Estimates from a network trained on simulations (not simulated directly):

We ran ML-r²SCAN on trigonal calcium tantalum oxide (Ca$_5$Ta$_4$O$_{15}$) (P$\bar{3}$c1) and found that its static k value is 36.

We ran ML-r²SCAN on Cs2Rb2TlAt5 (Cmcm) and found that its static k value is 8.